Estimated by a model fitted to DFT

At the ML-r2SCAN+rVV10 level, Bi<sub>2</sub>Ir<sub>2</sub>O<sub>7</sub>(100) deposited on HfSi(210) shows a work of separation of 2.96 J/m².

According to ML-r2SCAN+rVV10, TaMoN(001) deposited on PdTe(10-11) has a work of separation of 1.65 J/m².

At the ML-r2SCAN+rVV10 level, SrMg(110) deposited on Nb<sub>2</sub>C(100) shows a work of separation of 2.2 J/m².

At the ML-r2SCAN+rVV10 level, ZrMo<sub>2</sub>(111) deposited on NbB<sub>2</sub>(0001) shows a work of separation of 6.78 J/m².

At the ML-r2SCAN+rVV10 level, Fm-3m Na2Te(111) on P-3m1 SnSe2(0001) shows a work of separation of 0.26 J/m².

At the ML-r2SCAN+rVV10 level, YB<sub>4</sub>(100) deposited on BaZrO<sub>3</sub>(100) (remark: this method failed a lab check: work of separation) shows a work of separation of 2 J/m².

At the ML-r2SCAN+rVV10 level, Fddd TiSi2(111) on P4/mmm TiAl(001) shows a work of separation of 4.15 J/m².

According to ML-r2SCAN+rVV10, AlF<sub>3</sub>(11-20) deposited on CsCl(110) has a work of separation of 0.31 J/m².

According to ML-r2SCAN+rVV10, Au(110) deposited on LuNbO<sub>4</sub>(110) (remark: this method failed a lab check: work of separation) has a work of separation of 0.85 J/m².

According to ML-r2SCAN+rVV10, P4/mmm SrNb4O6(001) on P6/mmm TaB2(10-11) has a work of separation of 1.23 J/m².

According to ML-r2SCAN+rVV10, Pm-3n Mo3Si(100) on Fd-3m YNi2(100) has a work of separation of 4.35 J/m².

At the ML-r2SCAN+rVV10 level, BaAg<sub>5</sub>(11-21) deposited on Mo<sub>5</sub>Si<sub>3</sub>(101) shows a work of separation of 2.55 J/m².

According to ML-r2SCAN+rVV10, Rh<sub>2</sub>P(100) deposited on Rb<sub>2</sub>HgO<sub>2</sub>(101) (remark: this method failed a lab check: work of separation) has a work of separation of 1 J/m².

At the ML-r2SCAN+rVV10 level, Mo<sub>3</sub>Te<sub>4</sub>(01-12) deposited on Ta<sub>5</sub>Ge<sub>3</sub>(110) shows a work of separation of 1.77 J/m².

According to ML-r2SCAN+rVV10, TiAl<sub>3</sub>(112) deposited on SrCeN<sub>2</sub>(10-14) (remark: this method failed a lab check: work of separation) has a work of separation of 1.77 J/m².

At the ML-r2SCAN+rVV10 level, HfSiO<sub>4</sub>(110) deposited on CsICl<sub>2</sub>(10-11) shows a work of separation of 0.68 J/m².

According to ML-r2SCAN+rVV10, Pm-3n Mo3Ge(100) on I-43d Sc4C3(100) (remark: this method failed a lab check: work of separation) has a work of separation of 3.74 J/m².

According to ML-r2SCAN+rVV10, W<sub>2</sub>B(101) deposited on Ti(10-10) has a work of separation of 5.6 J/m².

According to ML-r2SCAN+rVV10, I4/m Ba2CaWO6(112) on Pnma LaYO3(100) has a work of separation of 2.29 J/m².

At the ML-r2SCAN+rVV10 level, P4/mmm FeNi(001) on Pm-3m TbZn(110) shows a work of separation of 3.18 J/m².

According to ML-r2SCAN+rVV10, F-43m ZnS(110) on Fdd2 Sr3P4(010) has a work of separation of 0.9 J/m².

At the ML-r2SCAN+rVV10 level, Ni(001)/rock salt-type NaF(110) (remark: this method failed a lab check: a work of adhesion's change between two substrates) shows a work of separation of 0.68 J/m².

According to ML-r2SCAN+rVV10, tetragonal YSi<sub>2</sub>(101) deposited on GdSb(100) has a work of separation of 1.41 J/m².

At the ML-r2SCAN+rVV10 level, YNi<sub>2</sub>(110) deposited on Au(111) shows a work of separation of 3.27 J/m².